orthorhombic Ga18Sn7Se3S8 (Pna21), temperature: 300 by ML-r²SCAN+rVV10 → direction-averaged phonon thermal conductivity of the isotopically pure crystal at 300 K from the Boltzmann transport equation with r2SCAN 3.3 W/m·K
monoclinic Be4Te7Mo3O28 (P21/c), temp. 300 K by ML-r2SCAN → lattice thermal conductivity without isotope scattering 1.86 W/m·K